compound & space group & theory & bandgap (r2SCAN, SOC not included) [eV] \\
\hline
C₉H₁₀ClPO₃ & Cc, monoclinic & ML-r2SCAN & 4.02 \\
K₂CaCl₄ & I4/mmm, tetragonal & ML-r2SCAN & 5.73 \\
Fr₂IrH₇ & C2/c, monoclinic & ML-r2SCAN & 4.01 \\
BaBiO2I & Cmcm & ML-r2SCAN & 3.54 \\